Estimated by a model fitted to DFT

| Crystal | Space group | System | Method | Result |
|---|---|---|---|---|
| monoclinic HfO2 | P21/c | In on Hf's site next to Na on Hf's site | ML-HSE06 | binding energy (positive if they attract) (between neutral defects) 0.86 eV |
| monoclinic ZrO2 | P21/c | Zr occupying one O site adjacent to the Y_Zr substitutional defect | ML-HSE06 | binding energy with the Fermi level at the conduction band's bottom -0.1 eV |
| wurtzite GaN | P63mc | B substituting for Ga immediately neighbouring a single Sb atom replacing Ga | ML-predicted HSE06 | binding energy (positive if they attract) (Fermi level at the conduction band's bottom) 0.23 eV |
| cubic BN | - | 1NN complex of a single O atom replacing N with the Li interstitial | surrogate HSE06 | binding energy (positive if they attract) (O_N(-1) + Li_i(+1) → O_N–Li_i(0)) 2.42 eV |
| ZB GaAs | - | nearest-neighbor pair of zirconium substituting for gallium and phosphorus in place of one arsenic atom | surrogate HSE06 | energy gain upon P_As(0) + Zr_Ga(+1) → P_As–Zr_Ga(+1) 0.05 eV |
| alpha-SnO | - | complex of one Sc atom in place of a host Sn atom and In occupying one Sn site at nearest-neighbour separation | ML-predicted HSE06 | binding energy when E_F lies at the valence band's top 0.26 eV |
| silicon | - | first-neighbour pair formed by Li at an interstitial site and N substituting for Si | ML-estimated HSE06 | fixed-charge binding energy (q = +1) 0.31 eV |
| HfZrO4 | Pc | complex of a Ga atom occupying a Hf site and a K_Zr substitution, an ordered alloy | ML-predicted HSE06 | binding energy (positive if they attract) (Ga_Hf(-1) + K_Zr(+1) → Ga_Hf–K_Zr(0)) 1.48 eV |
| anatase TiO2 | - | single Ti atom replacing O as a nearest neighbour of one In atom in place of a host Ti atom | surrogate HSE06 | fixed-charge binding energy for In_Ti(-1) + Ti_O(+2) → In_Ti–Ti_O(+1) 0.74 eV |
| cubic GaP | - | Ag on Ga's site next to Zn on Ga's site | ML-HSE06 | neutral-state association energy 0.26 eV |
| 3C-SiC | - | complex of substitutional O on the C sublattice and interstitial F | ML-predicted HSE06 | Fermi-level-dependent binding energy at the conduction band's bottom 2.43 eV |
| α-quartz SiO2 | - | nearest-neighbour pair of Be on the Si sublattice and F substituting for O | estimated HSE06 | binding energy (positive if they attract) (Be_Si(-1) + F_O(+1) → Be_Si–F_O(0)) 2.94 eV |
| α-quartz GeO2 | - | Se substituting for O beside Nb replacing a Ge atom | ML-predicted HSE06 | binding energy (positive if they attract) (Nb_Ge(+1) + Se_O(+2) → Nb_Ge–Se_O(+3)) -0.64 eV |
| monoclinic Ga2O3 | - | W_Ga-V_Ga pair | estimated HSE06 | binding energy, neutral complex from neutral partners 5.87 eV |
| CuAu-I ordered InGaAs2 | P-4m2 | Zr in place of one Ga atom beside Nb replacing a Ga atom, an ordered alloy | ML-HSE06 | Fermi-level-dependent binding energy at mid-gap 0.06 eV |
| bixbyite In2O3 | - | Si on the In site next to Ti at an In site | ML-HSE06 | binding energy with the Fermi level at the host's own trapped hole's level -0.03 eV |
| alpha-Al2O3 | - | C_i interstitial beside Li replacing an Al atom | estimated HSE06 | binding energy of the pair in charge state -4 -1.12 eV |
| hafnon, HfSiO4 | - | Be on Hf's site next to a vacancy of Hf | surrogate HSE06 | binding energy (positive if they attract) (Be_Hf(-2) + v_Hf(-4) → Be_Hf–v_Hf(-6)) -1.78 eV |
| zinc-blende SiGe | - | As occupying one Si site adjacent to the O_Ge substitutional defect, an ordered alloy | ML-HSE06 | complex binding energy for total charge +1 1.13 eV |
| cubic Y2O3 | - | Y vacancy paired with a Cl atom at an interstitial site | ML-predicted HSE06 | defect-pair binding energy for v_Y(-3) + Cl_i(-1) → v_Y–Cl_i(-4) -0.14 eV |
| wurtzite BeO | - | Lu on Be's site next to a vacancy of O | estimated HSE06 | complex binding energy, Lu_Be(-1) + v_O(0) → Lu_Be–v_O(-1) 5.51 eV |
| diamond-cubic Ge | Fd-3m | As_Ge-Cu_i complex | estimated HSE06 | pair binding energy for a Fermi level at the conduction band's bottom 0.1 eV |
| MgO | Fm-3m | B on Mg's site next to Lu on Mg's site | estimated HSE06 | reaction energy gain for B_Mg(-2) + Lu_Mg(0) → B_Mg–Lu_Mg(-2) 1.79 eV |
| wurtzite AlN | - | vacancy left by a missing Al atom and the W-on-Al substitution side by side | ML-HSE06 | neutral-state association energy 5.48 eV |